compound, symmetry, functional, energy of formation [eV per atom]
Al4Ge3P9Pt8Rh8, "Cm, No. 8", ML-r²SCAN, -0.73
Ca7Zn3, "C2/m, No. 12", ML-r²SCAN, -0.11
Ca3Te2P8Rh8, "P3221, No. 154", ML-r2SCAN+rVV10, -0.92
LaPd2Cu, "P4/mmm, No. 123", ML-r²SCAN, -0.55
Y6CuS5, "Imma, No. 74", ML-r²SCAN, -1.95
Mg5Sc13Au10, C2/m, ML-r²SCAN, -0.67
Ba8ScC2I8, "P2/c, No. 13", ML-r2SCAN+rVV10, -1.40
TlZrRu, "Cmcm, No. 63", ML-r²SCAN, -0.33